Estimated by a model fitted to DFT

According to ML-HSE06, interstitial Mn with a single W atom replacing Hf as its nearest neighbour in monoclinic HfO2 (remark: shallow levels aren't counted) has a position of the -1/-2 level above the VBM of 5.01 eV.

According to ML-estimated r2SCAN, Pt-site Nb with an adjacent Pt vacancy in fcc Pt has a migration enthalpy of 1.39 eV.

At the estimated HSE06 level, Mg at a site normally held by C with Sc substituting for Si as its nearest neighbour in 4H-SiC in P63mc shows a fixed-charge binding energy for Mg_C(+2) + Sc_Si(0) → Mg_C–Sc_Si(+2) of 1.93 eV.

At the estimated HSE06 level, a complex of a Fe interstitial and a Mn interstitial in zincite (ZnO) shows a neutral binding energy of 0.63 eV.

According to ML-HSE06, the nearest-neighbour configuration of one Ga atom in place of a host B atom and Nb on the B sublattice in bulk hexagonal BN (remark: shallow levels aren't counted) has a 0/-1 level, VBM-referenced of 4.59 eV.

According to ML-estimated HSE06, the P_Al-Cu_i complex in α-Al2O3 in R-3c has a complex binding energy for total charge +5 of -2.02 eV.

At the ML-HSE06 level, a complex of arsenic in place of one nitrogen atom and substitutional gallium on the aluminum sublattice in wurtzite AlN in P63mc shows a pair binding energy (As_N(+3) + Ga_Al(0) → As_N–Ga_Al(+3)) of 0.4 eV.

At the estimated HSE06 level, P at an O site beside substitutional Ga on the In sublattice in bixbyite In2O3 shows a binding energy (positive if they attract) (Ga_In(0) + P_O(-1) → Ga_In–P_O(-1)) of 0.52 eV.